Every entry in this file is a machine-learned estimate of what the listed functional would return, not a calculated or measured result. Some random noise has been added.

The predicted pair binding energy for a defect pair in CaF2 (Fm-3m) with Ru on the Ca sublattice next to the C_F substitutional defect (remark: all defects neutral), using ML-HSE06, is 8.47 eV.
The table lists the ML-HSE06 binding energy (cost of moving the two defects far apart, all species neutral) for a pair of adjacent defects in bixbyite In2O3 comprising Ga occupying one In site and the Ta_i defect as about 1.13 eV.
Here the defect binding energy (pair and separate parts all uncharged, positive means bound) for a pair of adjacent defects in litharge-type SnO comprising Te occupying one O site and substitutional Al on the Sn site is given by ML-HSE06 as -0.1 eV.
The table lists the ML-HSE06 binding energy (separated minus paired, all defects neutral) for the O-on-Ge substitution immediately neighbouring Ca at a site normally held by Si in SiGe (F-43m) as about 3.5 eV.
The work of separation (relaxed, with the impurity staying on whichever surface gives the lower energy) that ML-r2SCAN assigns to a film of Pd(001) on IrO2(110) (rutile structure) with 8.0 atoms/nm² of Cl at the interface (remark: not checked against measurements) is 0.57 J/m².
In the ML-HSE06 description of Fe occupying one Si site and interstitial C on neighbouring sites in 3C-SiC, the defect binding energy (pair and separate parts all uncharged, positive means bound) is about 2.8 eV.
Question: For an extra Zr atom between lattice sites where amorphous Ho2Si2O7 meets Si(001) (remark: an idealized interface; a learned potential made the glass), what is the bulk-to-interface transfer energy (dopant energy at the best interface site minus that in the semiconductor) in ML-r2SCAN? Answer: -5.9 eV.
If ML-r2SCAN is used for the Tl(0001)/SnO2-ended BaSnO3(001) (cubic perovskite structure) boundary decorated with 2.9e14 F atoms per square centimetre (remark: not checked against measurements), the resulting relaxed separation energy per unit area is 1.1 J/m2.
Property: sequential binding energy (energy with which the preformed neutral cluster holds one further neutral interstitial); system: the defect in Si made by adding N at an interstitial site to the C2V cluster; ML-HSE06 value: 3.0 eV.
Within ML-r2SCAN, the segregation energy (minimum dopant energy over interface sites minus its energy within the semiconductor) for an interstitial Mn atom at an interface site in the ErSi (CrB type)/Ge(001) stack (remark: an idealized interface) comes to -2.40 eV.
With exchange and correlation described by ML-r2SCAN, the segregation energy (negative when the best interface site is more stable than a site inside the semiconductor) for one N atom in an interstitial position where Mo8P5 (relaxed from COD 1527600) meets Si(111) (remark: an idealized interface) is -2.4 eV.
In this work, the relaxed adhesion energy (work per area to split the interface, minimized over which surface keeps the impurity) for the Au(111)-on-Ti-ended PbTiO3(100) (tetragonal perovskite structure) interface carrying 1/4 ML of O (remark: this method failed a lab check: a work of adhesion's change between two substrates) at the ML-r2SCAN+rVV10 level is 1.3 J/m2.
